Surrogate-model predictions

At the ML-estimated HSE06 level, Be at a site normally held by Si immediately neighbouring interstitial Fe in α-quartz SiO2 shows a complex binding energy, Be_Si(-2) + Fe_i(+1) → Be_Si–Fe_i(-1) of 3.33 eV.

According to ML-predicted HSE06, antimony at an aluminum site paired with substitutional zinc on the aluminum sublattice in wurtzite AlN in P63mc has a Fermi-level-dependent binding energy at the valence band's top of 0.1 eV.

At the ML-estimated HSE06 level, La on the Zr sublattice next to Fe substituting for Zr in Hf0.5Zr0.5O2 in hafnia's polar orthorhombic form, with Hf and Zr in alternate (001) planes shows a pair binding energy (Fe_Zr(+1) + La_Zr(0) → Fe_Zr–La_Zr(+1)) of 0.51 eV.

At the surrogate HSE06 level, Mg on Hf's site next to interstitial Ni in monoclinic HfO2 shows an energy gain upon Mg_Hf(-2) + Ni_i(+2) → Mg_Hf–Ni_i(0) of 1.94 eV.